Within ML-r²SCAN, MgGa2GeN4 [Pnma] is found to have a highest longitudinal phonon frequency at gamma of 809 cm-1.
Within ML-r²SCAN, CaTeSO3 [P2_1] is found to have a highest longitudinal phonon frequency at gamma of 1007 cm-1.
Within ML-r2SCAN+U, HgFePuO6 [P-31c] is found to have a highest longitudinal phonon frequency at gamma of 671 cm-1.
Within ML-r2SCAN+rVV10, Cs2Mg2SnTe4 [C2/m] is found to have a highest longitudinal phonon frequency at gamma of 294 cm-1.
InMnO3 [Pnma] was studied in ML-r2SCAN+U, where its highest longitudinal phonon frequency at gamma equals 654 cm-1.
GeSbF5 [Cc] was studied in ML-r²SCAN, where its highest longitudinal phonon frequency at gamma equals 600 cm-1.
AuPO3 [P2_1/c] was studied in ML-r²SCAN, where its highest longitudinal phonon frequency at gamma equals 1284 cm-1.
Within ML-r2SCAN+rVV10, K4TiTe4 [I-42m] is found to have a highest longitudinal phonon frequency at gamma of 285 cm-1.